- Mg5Y6Zn (Cmmm): ML-DFT-r2SCAN stiffness matrix element C13 39 GPa
- Ag4GaSr4Zn2 (C2/m): ML-DFT-r2SCAN stiffness matrix element C13 28 GPa